MgSr2TeO6 (C2/c); ML-r²SCAN; phonon contribution to the Helmholtz free energy (T = 1000 K) -236 meV/atom
Mo-Co-Ag compound Mo3Co3Ag (Fd-3m), neutral cobalt-site vacancy, Co-rich chemical potentials; ML-r²SCAN; formation energy of the unrelaxed defect 1.71 eV
Ni3Te(PO4)4 (Pm); ML-r2SCAN+U; B/G ratio 1.259
Y-Mg-Pd compound Y3Mg2Pd2 (Cmmm); ML-r²SCAN; optical dielectric constant (imaginary part, 633 nm) 14.0
titanium gallium nickel antimonide (Ti14GaNi4Sb7) (Pmmn); ML-r²SCAN; density ρ 6.76 g/cc
SrNi2Sn4HgO13 (P4/nmm); ML-r²SCAN; maximum on-site magnetic moment 1.43 μ_B
palladium nickel phosphide (PdNiP2) (Cmcm); ML-r²SCAN; imaginary part of the dielectric constant due to interband transitions at 0.75 eV 36.2
hexagonal manganese antimonide (10-10) on top of silicon carbide (100) (F-43m); ML-r2SCAN+rVV10; minimum interfacial distance 2.01 Å